Estimates, from a fitted model

# ML-estimated volume per atom [Å³/atom]; ML-estimated linear thermal expansion coefficient [10⁻⁶ K⁻¹]; ML-estimated energy of formation [eV/atom]
Ba2IN [R-3m] = 32, 17, -1.33
CaLiSb = 25, 19, -1.03
Ge4SeBr4 = 29, 28, -0.47
F2N3Br = 19.1, 39, -0.27
NbF6 = 14.7, 29, -2.95
RbBa3AlCl10 = 30, 29, -2.64
SmGaO3 [No. 62] = 11.3, 9, -3.09
DyInRu2 = 18.1, 10, -0.33
La2NiTe2S2O14 = 13.8, 14, -2.09
Cu0.85Ag0.15RhS2 = 16.9, 8, -0.45
Ca5Lu2O8 = 14.0, 11, -3.49
Na2CdGe1.98Si0.02S6 [No. 9] = 24, 14, -0.81
K4SrSb3O12 = 15.7, 19, -1.98
C6H2F2PO = 12.0, 28, -0.44
H6GeO4(SeO4) = 9.9, 24, -1.13
ReBr4N = 29, 28, -0.25
LaSc2NiH7 = 10.1, 14, -0.62
DyAgS2 = 23, 11, -1.52
Cd41P8 = 23, 23, -0.03
LaCo2 = 16.9, 11, -0.10
PdOS = 16.1, 6.7, -0.54
V3Y2H3O9 [No. 176] = 10.3, 10, -2.60
SiGeSe = 22, 12, -0.27
MnSnC5N3O5 [No. 14] = 17.8, 7.1, -0.68
Ca0.5Ce0.15Pr0.3Sm0.2Mn0.85O3 = 11.8, 10, -2.96
Ba9Zn4As9 = 31, 15, -1.08
KNdZnSe3 [No. 63] = 28, 20, -1.59
TmSbO4 [No. 15] = 12.3, 7.5, -2.71
CoHSO5 = 10.6, 13, -1.38
CuY2NiO5 = 12.2, 8, -2.63
BaLiLuSi2O7 = 13.1, 10, -3.34
KRbH4MoO6 [No. 61] = 14.1, 28, -1.62